Surrogate-model predictions

| Formula | Symmetry | Case | Theory | Result |
|---|---|---|---|---|
| GeO2 | P42/mnm | mobile interstitial Br with charge -1, rutile | ML-predicted r2SCAN | hopping barrier for long-range diffusion 0.52 eV |
| La2O3 | P-3m1 | vanadium migration by the interstitial mechanism, hexagonal, charge +3 | surrogate r2SCAN | migration barrier 1.57 eV |
| AlAs | F-43m | Re atom at an interstitial site in charge state +2, zinc-blende | estimated r2SCAN | long-range migration barrier 1.6 eV |
| 3C-SiC | - | substitutional Sn on the Si sublattice diffusing with a Si vacancy with charge 0 | ML-estimated HSE06 | hopping barrier for long-range diffusion 6.1 eV |
| Ga2O3 | C2/m | cadmium migration by the vacancy mechanism, β-phase, on Ga's site, paired with a vacancy of Ga, charge -3 | ML-predicted HSE06 | long-range migration barrier 2.16 eV |
| HfO2 | P21/c | Ru migration by the interstitial mechanism, monoclinic, charge 0 | estimated r2SCAN | migration barrier 2.62 eV |
| LiTaO3 | R3c | Br migration by the interstitial mechanism, rhombohedral, charge +1 | estimated HSE06 | kinetic barrier to long-range diffusion 1.39 eV |
| GaP | F-43m | substitutional B on the Ga sublattice diffusing with a Ga vacancy carrying total charge -3, zinc-blende | estimated r2SCAN | diffusion barrier 2.38 eV |
| CaF2 | Fm-3m | Nb_Ca with a neighbouring V_Ca carrying total charge -2, fluorite-type | ML-predicted HSE06 | migration enthalpy 2.46 eV |
| BeO | P63mc | Ti_int [+4], wurtzite | ML-predicted HSE06 | migration barrier 2.29 eV |
| Al2O3 | - | 0 state of mobile interstitial Se, corundum | surrogate r2SCAN | rate-limiting migration barrier 1.56 eV |
| Si | Fd-3m | lithium migration by the vacancy mechanism, diamond-cubic, on Si's site, paired with a vacancy of Si, charge +1 | ML-r2SCAN | migration energy 1.4 eV |